Machine-learning estimates, not calculations

- Si [Fd-3m], diffusion of Si-site N via Si vacancies, diamond-cubic, singly positive: ML-predicted r2SCAN migration barrier 2.75 eV
- monoclinic HfO$_{2}$ [P2$_{1}$/c], Li$_\text{i}$-Li$_\text{i}$ pair: surrogate HSE06 binding energy E$_{b}$ (E$_{F}$ = E$_{v}$ + E$_{g}$/2, positive if bound) -0.1 eV
- alpha-quartz SiO$_{2}$ [P3$_{2}$21], Ca$_\text{Si}$-Hf$_\text{Si}$ pair: surrogate HSE06 (remark: shallow levels aren't counted) charge-state transition level (+2/+1) referenced to the VBM 0.13 eV
- Y$_{2}$O$_{3}$ [Ia-3], Mn hopping between interstitial positions, bixbyite, singly positive: ML-predicted r2SCAN migration barrier 0.77 eV
- HfSiO$_{4}$ [I4$_{1}$/amd], As-for-Hf substitution neighboring a vanadium interstitial: ML-HSE06 binding energy E$_{b}$ (E$_{F}$ = E$_{v}$ + E$_{g}$/2, positive if bound) 2.71 eV
- zinc-blende ZnS [F-43m], Cl on S's site next to Nb on Zn's site: ML-predicted HSE06 binding energy E$_{b}$ ((Cl$_\text{S}$–Nb$_\text{Zn}$) (q = +2) from Cl$_\text{S}$ (q = +1) + Nb$_\text{Zn}$ (q = +1), positive if bound) -0.38 eV
- ZrO$_{2}$ [P2$_{1}$/c], Ta hopping between interstitial positions, monoclinic, triply positive: surrogate r2SCAN migration barrier 2.5 eV
- LiTaO$_{3}$ [R3c], Sn hopping between interstitial positions, rhombohedral, net charge +4: estimated r2SCAN migration barrier 2.86 eV
- w-AlN, Sn$_\text{Al}$-V$_\text{N}$ pair: ML-estimated HSE06 (remark: shallow levels aren't counted) charge-state transition level (-2/-3) referenced to the VBM 5.38 eV
- diamond (C), S$_\text{C}$-Sb$_\text{C}$ pair: ML-HSE06 (remark: shallow levels aren't counted) charge-state transition level (+2/+1) referenced to the VBM 1.63 eV
- HfZrO4 [Pc], Si on O's site next to interstitial H, an ordered alloy: surrogate HSE06 (remark: shallow levels aren't counted) charge-state transition level (-1/-3) under the CBM 1.07 eV
- ZnSe [F-43m], Mn hopping between interstitial positions, zinc-blende, singly positive: surrogate r2SCAN migration barrier 0.48 eV
- 2H-WS$_{2}$, C$_\text{S}$-Ga$_\text{W}$ pair: ML-estimated HSE06 (remark: shallow levels aren't counted) charge-state transition level (-1/-2) referenced to the VBM 0.8 eV
- wurtzite ZnO [P63mc], Sc on Zn's site next to a vacancy of O: ML-HSE06 binding energy E$_{b}$ ((Sc$_\text{Zn}$–V$_\text{O}$) (q = +1) from Sc$_\text{Zn}$ (q = +1) + V$_\text{O}$ (q = 0), positive if bound) -0.37 eV
- wurtzite GaN [P6$_{3}$mc], C$_\text{N}$-Y$_\text{Ga}$ pair: ML-HSE06 (remark: shallow levels aren't counted) acceptor ionization energy (0/-1) 1.4 eV
- Ge [Fd-3m], P hopping between interstitial positions, diamond-cubic, triply positive: estimated r2SCAN migration barrier 1.16 eV
- zinc-blende SiGe, Sn$_\text{Ge}$-Mn$_\text{i}$ pair, an ordered alloy: ML-HSE06 binding energy E$_{b}$ (n-type limit, E$_{F}$ = E$_{c}$, positive if bound) 0.1 eV
- ZnTe [F-43m], Ge hopping between interstitial positions, zinc-blende, net charge 0: ML-estimated r2SCAN migration barrier 0.58 eV
- hexagonal BN, In$_\text{B}$-Si$_\text{N}$ pair: ML-estimated HSE06 (remark: shallow levels aren't counted) charge-state transition level (+3/+2) referenced to the VBM 0.96 eV
- α-Al$_{2}$O$_{3}$, Co$_\text{i}$-Cu$_\text{i}$ pair: estimated HSE06 (remark: shallow levels aren't counted) charge-state transition level (+4/+3) referenced to the VBM 2.13 eV
- CuAu-I ordered InGaAs$_{2}$ [P-4m2], Al$_\text{Ga}$-Re$_\text{In}$ pair, an ordered alloy: surrogate HSE06 (remark: shallow levels aren't counted) charge-state transition level (+2/+1) referenced to the VBM 0.11 eV
- CdTe [F-43m], Sc hopping between interstitial positions, zinc-blende, triply positive: surrogate r2SCAN migration barrier 0.99 eV
- 3C-SiC, Al$_\text{C}$-Se$_\text{C}$ pair: ML-HSE06 (remark: shallow levels aren't counted) charge-state transition level (+2/+1) referenced to the VBM 0.68 eV
- rutile GeO$_{2}$ [P4$_{2}$/mnm], W$_\text{Ge}$-Ge$_\text{i}$ pair: surrogate HSE06 (remark: shallow levels aren't counted) charge-state transition level (+1/0) referenced to the VBM 3.36 eV
- GaSb [F-43m], Sc migration by the vacancy mechanism, zinc-blende, on Ga's site, paired with a vacancy of Ga, charge -1: ML-r2SCAN migration barrier 1.78 eV
- InGaZnO$_{4}$ [P2/m], Ge$_\text{In}$-Sn$_\text{Ga}$ pair, an ordered alloy: surrogate HSE06 binding energy E$_{b}$ (neutral pair from neutral constituents, positive if bound) -0.29 eV
- beta-Si3N4 [P63/m], As on Si's site next to O on N's site: ML-HSE06 binding energy E$_{b}$ (E$_{F}$ = E$_{v}$ + E$_{g}$/2, positive if bound) 1.41 eV
- Si$_{2}$N$_{2}$O [Cmc2$_{1}$], diffusion of N-site S via N vacancies, orthorhombic, doubly negative: ML-r2SCAN migration barrier 4.68 eV
- AlAs [F-43m], diffusion of As-site P via As vacancies, zinc-blende, singly negative: ML-estimated HSE06 migration barrier 2.51 eV
- 2H-WSe$_{2}$ [P6$_{3}$/mmc], Cd$_\text{W}$-P$_\text{Se}$ pair: ML-predicted HSE06 binding energy E$_{b}$ ((Cd$_\text{W}$–P$_\text{Se}$) (q = +1) from Cd$_\text{W}$ (q = 0) + P$_\text{Se}$ (q = 0) + h⁺, positive if bound) 0.66 eV
- wurtzite BeO [P63mc], S on O's site next to Sr on Be's site: estimated HSE06 binding energy E$_{b}$ ((S$_\text{O}$–Sr$_\text{Be}$) (q = +3) from S$_\text{O}$ (q = +2) + Sr$_\text{Be}$ (q = +1), positive if bound) 1.44 eV
- CaF2 [Fm-3m], Hf on Ca's site next to La on Ca's site: ML-HSE06 binding energy E$_{b}$ ((Hf$_\text{Ca}$–La$_\text{Ca}$) (q = -1) from Hf$_\text{Ca}$ (q = -1) + La$_\text{Ca}$ (q = 0), positive if bound) 0.66 eV